Estimated by a model fitted to DFT

SrSe(100) with a Lu2Ti2O7(100) overlayer by ML-r2SCAN+rVV10 -> ideal work of separation (W_sep) 0.5 J/m^2
Mo2C(101) with a Ho(10-11) overlayer by ML-r2SCAN+rVV10 -> ideal work of separation (W_sep) 3.97 J/m^2